## Ag7Au8As [I4/mmm, tetragonal]
ML-r2SCAN results
estimated band gap: 0.00 eV